A fitted model's guesses for possibly hypothetical materials (not calculations).

Crystal & Space group & Functional & Remark & Result \\
\hline
rhombohedral SbI3(0001)/rhombohedral YOF(0001) heterointerface & - & ML-r2SCAN+rVV10 with HSE06 band edges & - & valence band offset of SbI3 with respect to YOF 1.12 eV \\
AgMgInCl6 & C2 & ML-r2SCAN & without LO-TO splitting & ω_max(Γ) 317 cm⁻¹ \\